Surrogate-model predictions

{"formula": "tetragonal tantalum phosphide (001)/hexagonal Ti2AlC (0001) interface", "xc": "surrogate r²SCAN+rVV10", "work of interfacial separation [J m⁻²]": 4.53}
{"formula": "tetragonal cadmium tin arsenide (100)/orthorhombic PtGeSe (010) interface", "xc": "surrogate r²SCAN+rVV10", "work of interfacial separation [J m⁻²]": 0.89}
{"formula": "scandium (0001) deposited on hafnium nitride (110) (rock salt structure)", "xc": "surrogate r²SCAN+rVV10", "remark": "this method has passed no lab check, and failed one on pairs that react", "work of separation (WoS) [J m⁻²]": 3.88}
{"formula": "tetragonal titanium aluminide (101)/tetragonal tetrapalladium sulfide (001) interface", "xc": "surrogate r²SCAN+rVV10", "work of interfacial separation [J m⁻²]": 4.58}
{"formula": "cubic thorium mononitride (111)/orthorhombic Ru4Si3 (001) interface", "xc": "surrogate r²SCAN+rVV10", "work of interfacial separation [J m⁻²]": 3.93}
{"formula": "hcp erbium (0001)/cubic MgPd (100) interface", "xc": "surrogate r²SCAN+rVV10", "work of interfacial separation [J m⁻²]": 3.5}
{"formula": "trigonal hafnium ditelluride (0001)/orthorhombic CaAg (001) interface", "xc": "surrogate r²SCAN+rVV10", "work of interfacial separation [J m⁻²]": 1.05}
{"formula": "cubic Laves phase ScNi2 (111)/trigonal MgO2H2 (0001) interface", "xc": "surrogate r²SCAN+rVV10", "remark": "this method failed a lab check: work of separation", "work of interfacial separation [J m⁻²]": 1.35}
{"formula": "tetragonal bismuth oxyselenide (103)/rhombohedral aluminum fluoride (11-20) interface", "xc": "surrogate r²SCAN+rVV10", "work of interfacial separation [J m⁻²]": 0.62}
{"formula": "hexagonal niobium diboride (10-11)/cubic iridium (110) interface", "xc": "surrogate r²SCAN+rVV10", "work of interfacial separation [J m⁻²]": 4.65}
{"formula": "cubic beryllium sulfide (111)B/trigonal magnesium bromide (0001) interface", "xc": "surrogate r²SCAN+rVV10", "work of interfacial separation [J m⁻²]": 0.29}
{"formula": "cubic Laves phase YRh2 (110)/hexagonal molybdenum disulfide (0001) interface", "xc": "surrogate r²SCAN+rVV10", "remark": "this method failed a lab check: work of separation", "work of interfacial separation [J m⁻²]": 1.69}